Values estimated by a neural network for materials that may not exist.

ML-r²SCANh predicts that Li6Mg2ZnGe3Se12 in I-4 has a static dielectric constant of 7.4.

ML-r²SCAN+rVV10 predicts that BaSr2As6F36 in P-1 has a static dielectric constant of 5.34.

ML-PBEsol+U gives Li2MnRhF14 in R-3m a static dielectric constant of 6.7.

ML-DFT-r2SCAN predicts that Be10Te9Se4 in P-1 has a static dielectric constant of 9.2.

ML-DFT-r2SCAN gives Rb2AsS3 in C2/m a static dielectric constant of 6.16.

ML-r²SCAN+rVV10 gives C14H10N2OS in Pc a static dielectric constant of 4.18.

ML-DFT-r2SCAN gives Sm2Cd4Te6S in Pmn21 a static dielectric constant of 13.6.

ML-r²SCAN and r²SCAN+rVV10 gives neodymium oxycarbonate in Cmcm a static dielectric constant of 12.2.